Machine-learning estimates, not calculations

Ni2B (101)/NdGa2 (10-11) stack | estimated r²SCAN+rVV10 | work per unit area to separate the interface into two free surfaces 3.26 J/m²
Ba2HfS4 (001)/HfS3 (001) stack | estimated r²SCAN+rVV10 | work per unit area to separate the interface into two free surfaces 0.32 J/m²
I-42d ZnSnP2(110) on Fm-3m ScN(100) | estimated r²SCAN+rVV10 | work per unit area to separate the interface into two free surfaces 0.69 J/m²
Na (110)/Sn (110) stack | estimated r²SCAN+rVV10 | work per unit area to separate the interface into two free surfaces 1.03 J/m²
Fm-3m NbN(100) on Pna21 ZnCl2(010) | estimated r²SCAN+rVV10 (remark: this method failed a lab check: work of separation) | work per unit area to separate the interface into two free surfaces 0.9 J/m²
Si (110)/Gd3BiO3 (20-1) stack | estimated r²SCAN+rVV10 | work per unit area to separate the interface into two free surfaces 2.26 J/m²
LaSb (100)/Nb3Si (100) stack | estimated r²SCAN+rVV10 | work per unit area to separate the interface into two free surfaces 1.92 J/m²
Fm-3m Ag(100) on P4/nmm AcOBr(001) | estimated r²SCAN+rVV10 (remark: this method failed a lab check: work of separation) | work per unit area to separate the interface into two free surfaces 0.34 J/m²
Ti (0001)/IrO2 (100) stack | estimated r²SCAN+rVV10 | work per unit area to separate the interface into two free surfaces 7.37 J/m²
BaSrTi2O6 (100) [perovskite (110)]/CaZrO3 (100) stack | estimated r²SCAN+rVV10 | work per unit area to separate the interface into two free surfaces 2.75 J/m²
ThNi2 (10-10)/Cu (110) stack | estimated r²SCAN+rVV10 | work per unit area to separate the interface into two free surfaces 3.86 J/m²
P-3m1 ZrSe2(0001) on Fm-3m BaS(100) | estimated r²SCAN+rVV10 | work per unit area to separate the interface into two free surfaces 0.4 J/m²
P63/mmc Ho(0001) on Pmmn TaNi3(010) | estimated r²SCAN+rVV10 | work per unit area to separate the interface into two free surfaces 4.33 J/m²
Fm-3m HfO2(110) on Pca21 ZrO2(100) | estimated r²SCAN+rVV10 | work per unit area to separate the interface into two free surfaces 1.66 J/m²
NiSb2 (010)/BaF2 (110) stack | estimated r²SCAN+rVV10 (remark: this method failed a lab check: work of separation) | work per unit area to separate the interface into two free surfaces 0.23 J/m²
BaNb4O6 (100)/Al (100) stack | estimated r²SCAN+rVV10 | work per unit area to separate the interface into two free surfaces 2.07 J/m²
Al (111)/Gd3GaO6 (110) stack | estimated r²SCAN+rVV10 (remark: this method failed a lab check: work of separation) | work per unit area to separate the interface into two free surfaces 0.95 J/m²
Zr5Si3 (0001)/Ti (0001) stack | estimated r²SCAN+rVV10 | work per unit area to separate the interface into two free surfaces 4.11 J/m²
C2/m NbAs2(20-1) on Fm-3m Al(100) | estimated r²SCAN+rVV10 | work per unit area to separate the interface into two free surfaces 1.89 J/m²
TiAl (001)/HfSi (110) stack | estimated r²SCAN+rVV10 | work per unit area to separate the interface into two free surfaces 3.53 J/m²
Ta2Se (001)/Pr2O2S (0001) stack | estimated r²SCAN+rVV10 (remark: this method failed a lab check: work of separation) | work per unit area to separate the interface into two free surfaces 0.5 J/m²
LaRh2 (111)/LaZn5 (0001) stack | estimated r²SCAN+rVV10 | work per unit area to separate the interface into two free surfaces 2.96 J/m²
V2C (010)/RuO2 (100) stack | estimated r²SCAN+rVV10 | work per unit area to separate the interface into two free surfaces 4.93 J/m²
Li3P (0001)/SiO2 (001) [P41212] stack | estimated r²SCAN+rVV10 | work per unit area to separate the interface into two free surfaces 2.27 J/m²
SrWO4 (112)/BaSnF6 (10-10) stack | estimated r²SCAN+rVV10 | work per unit area to separate the interface into two free surfaces 0.66 J/m²
LaMg3 (111)/ScPtSb (110) stack | estimated r²SCAN+rVV10 (remark: this method failed a lab check: work of separation) | work per unit area to separate the interface into two free surfaces 2.13 J/m²
P63/mmc Hf3Al3C5(0001) on C2/m Al2O3(100) | estimated r²SCAN+rVV10 (remark: this method failed a lab check: work of separation) | work per unit area to separate the interface into two free surfaces 1.14 J/m²
Mo (110)/YPd3 (100) stack | estimated r²SCAN+rVV10 | work per unit area to separate the interface into two free surfaces 3.98 J/m²
Al (110)/CoSn2 (100) stack | estimated r²SCAN+rVV10 | work per unit area to separate the interface into two free surfaces 1.81 J/m²
Ba (110)/V-ended V3Si (001) stack | estimated r²SCAN+rVV10 (remark: this method has passed no lab check, and failed one on pairs that react) | reversible work per unit area to separate the interface into two free surfaces 1.81 J/m²
Ta2Si (211)/hexagonal Co (10-11) stack | estimated r²SCAN+rVV10 | work per unit area to separate the interface into two free surfaces 4.64 J/m²
Ni (001)/NiSi (210) stack | estimated r²SCAN+rVV10 (remark: this method has passed no lab check, and failed one on pairs that react) | reversible work per unit area to separate the interface into two free surfaces 4.16 J/m²